Predictions of a model fitted to DFT

When amorphous La56Si27Al9Sc8 oxide is calculated with ML-DFT-r2SCAN (remark: a learned potential made the glass), the predicted gap with tail states is 4.34 eV.
When RaAl4O7 (C2/c, No. 15) is calculated with ML-DFT-r2SCAN, the mean lattice thermal conductivity with one isotope of each element at 300 K by the Boltzmann equation in r2SCAN is 6.7 W/(m K).
We ran ML-r2SCAN+rVV10 on Al(111) deposited on ZrO2(110) (polar orthorhombic hafnia type) (remark: this method failed a lab check) and found that its work of separation is 1.45 J/m².
We ran ML-DFT-HSE06 on Se on I's site in BiI3 (R-3) (remark: further charges may be stable) and found that its transition level above valence band (0/-1) is 0.92 eV.
When Fe solute in Al at 450 K is calculated with ML-DFT-r2SCAN, the free energy of segregation to grain boundaries is -0.36 eV.
When Si5As3P2IrPt2 (C2/m, No. 12) is calculated with ML-DFT-r2SCAN, the static dielectric constant is 20.0.
We ran ML-r2SCAN on a learned potential's paths on La diffusion via vacancies in La2CrO6 (Cm, No. 8) (ion charge: 3, path: the easiest) and found that its migration barrier is 1.74 eV.
We ran an ML model of a learned potential on a-Ge0.12Si0.19S0.69 and found that its density is 1.84 g/cm³.
When ZrMo2 on a Ge(110) substrate is calculated with ML-DFT-r2SCAN, the interface energy is 0.05 J/m².
We ran ML-DFT-r2SCAN on Rb2Mg5(PO4)4 (P-1, No. 2) and found that its predicted band gap is 5.53 eV.
We ran ML-r2SCAN+rVV10 on the (30-2) surface of Na4YbGe2Se6 (C2) and found that its ionization energy is 3.37 eV.
We ran ML-DFT-r2SCAN on MgHfZrO5 (C2/c) and found that its mean electron effective mass is 1.03 m_e.
When the β-(InxGa1−x)2O3 (x = 0.125)/β-AlGaO3 interface grown on β-Al1.25Ga0.75O3(−201) is calculated with an ML model of a dielectric-dependent hybrid + SOC (remark: this method failed a lab check), the hole barrier from the first layer into the second is 0.40 eV.
We ran ML-DFT-r2SCAN on NiHf2Ir2 (P4/mbm, No. 127) and found that its shear modulus is 59 GPa.
When Ca16Sc7ZrW8O48 (P1, No. 1) is calculated with ML-r2SCAN+U, the formation energy is -3.15 eV/atom.
We ran ML-r2SCAN+rVV10 with HSE06 band edges on Nb(110) deposited on lithium metasilicate-type Li2SiO3(100) and found that its electron barrier is 2.08 eV.